Values estimated by a neural network (not first-principles results).

When amorphous As29Ge8S63 is calculated with ML-r2SCAN+D3 (remark: a learned potential made the glass), the formation energy is -0.12 eV/atom.
When amorphous Ge23Si15S62 is calculated with ML-r2SCAN+D3 (remark: a learned potential made the glass), the formation energy is -0.42 eV/atom.